Surrogate-model predictions for known or invented materials

We ran ML-r2SCAN+rVV10 on rhombohedral CuMnIn4Se8 [R3m] (remark: without LO-TO splitting) and found that its highest Γ-point phonon frequency is 238 cm^-1.

When monoclinic La2AlAsO6 [P2_1/c] is calculated with ML-r2SCAN+U, the compression modulus is 166 GPa.

When non-crystalline 67.5Al2O3-29.1GeO2-3.4Sc2O3 (mol%) is calculated with an ML model of a learned potential, the ρ is 3.20 g/cm3.

When Ti2Nb2NiC3 [Immm] is calculated with ML-r²SCAN, the modulus of rigidity is 138 GPa.